Surrogate-model predictions

FeBO3(10-11)/BaNiO3(11-20) was studied in surrogate r2SCAN+rVV10, where its work of separation (WoS) equals 1.22 J/m².

cubic Mo$_{3}$Ge(110) on top of hexagonal CdS(11$\bar{2}$0) was studied in surrogate r2SCAN+rVV10 (remark: this method failed a lab check: work of separation), where its work of separation (WoS) equals 2.28 J/m².

Within surrogate r2SCAN+rVV10, B2 TbZn(111) on top of α-W(110) is found to have a work of separation (WoS) of 3.65 J/m².

Within surrogate r2SCAN+rVV10, the In(101)/Pd-terminated PdCoO$_{2}$(0001) interface (remark: this method has passed no lab check, and failed one on pairs that react) is found to have an interfacial cleavage energy of 3.59 J/m².

Within surrogate r2SCAN+rVV10, tetragonal Ti$_{5}$Te$_{4}$(110) on top of hexagonal Co(10$\bar{1}$1) is found to have a work of separation (WoS) of 2.08 J/m².

Within surrogate r2SCAN+rVV10, cubic FeRh(110) on top of face-centered cubic Pb(111) is found to have a work of separation (WoS) of 2.18 J/m².

Within surrogate r2SCAN+rVV10, the V(110)/TaSi$_{2}$(11$\bar{2}$1) interface (remark: this method has passed no lab check, and failed one on pairs that react) is found to have an interfacial cleavage energy of 4.7 J/m².

cubic Laves phase YRh$_{2}$(110) on top of cubic ErAuSn(110) was studied in surrogate r2SCAN+rVV10 (remark: this method failed a lab check: work of separation), where its work of separation (WoS) equals 3.12 J/m².

Within surrogate r2SCAN+rVV10, rhombohedral Ti$_{8}$C$_{5}$(01$\bar{1}$2) on top of orthorhombic Sc$_{2}$S$_{3}$(001) (remark: this method failed a lab check: work of separation) is found to have a work of separation (WoS) of 1.4 J/m².

Within surrogate r2SCAN+rVV10, Fd-3m YPt2(110) on P4/mbm Mo3B2(110) is found to have a work of separation (WoS) of 4.06 J/m².

Cmcm HfGe2(010) on Fd-3m YRh2(111) was studied in surrogate r2SCAN+rVV10, where its work of separation (WoS) equals 3.34 J/m².

Within surrogate r2SCAN+rVV10, orthorhombic SrSn(001) on top of hexagonal Ru(10$\bar{1}$0) is found to have a work of separation (WoS) of 2.42 J/m².

Within surrogate r2SCAN+rVV10, hexagonal VB$_{2}$(10$\bar{1}$2) on top of orthorhombic Zn$_{2}$SnO$_{4}$(010) [spinel (110)] (remark: this method failed a lab check: work of separation) is found to have a work of separation (WoS) of 3.44 J/m².

Within surrogate r2SCAN+rVV10, face-centered cubic Ni(100) on top of cubic V$_{3}$Si(100) is found to have a work of separation (WoS) of 5.39 J/m².

Within surrogate r2SCAN+rVV10, P6/mmm AlB2(10-12) on P4/mbm Mo3B2(100) is found to have a work of separation (WoS) of 4.62 J/m².

Within surrogate r2SCAN+rVV10, CaCu5-type ThIr$_{5}$(0001) on top of α-Al(100) is found to have a work of separation (WoS) of 5.52 J/m².

Within surrogate r2SCAN+rVV10, Fm-3m PbTe(110) on F-43m TiNiSn(110) is found to have a work of separation (WoS) of 1.58 J/m².

Within surrogate r2SCAN+rVV10, cubic TiRu(111) on top of TaN(10$\bar{1}$1) [P$\bar{6}$m2] is found to have a work of separation (WoS) of 4.73 J/m².

Within surrogate r2SCAN+rVV10, H-phase Ti$_{2}$AlN(10$\bar{1}$0) on top of rhombohedral RbLuS$_{2}$(0001) (remark: this method failed a lab check: work of separation) is found to have a work of separation (WoS) of 0.23 J/m².

the Nb(110)/TiAl-terminated Ti$_{3}$AlC(001) interface was studied in surrogate r2SCAN+rVV10 (remark: this method has passed no lab check, and failed one on pairs that react), where its interfacial cleavage energy equals 3.41 J/m².

Within surrogate r2SCAN+rVV10, CsCl-type YbPd(110) on top of cubic KMgF$_{3}$(110) (remark: this method failed a lab check: work of separation) is found to have a work of separation (WoS) of 0.91 J/m².

cubic TiIr$_{3}$(110) on top of cubic LaH$_{2}$(111) was studied in surrogate r2SCAN+rVV10, where its work of separation (WoS) equals 3.15 J/m².

hexagonal AuSn(0001) on top of tetragonal TiAl$_{3}$(101) was studied in surrogate r2SCAN+rVV10, where its work of separation (WoS) equals 2.95 J/m².

hexagonal CuS(0001) on top of cubic TaC(100) was studied in surrogate r2SCAN+rVV10, where its work of separation (WoS) equals 1.71 J/m².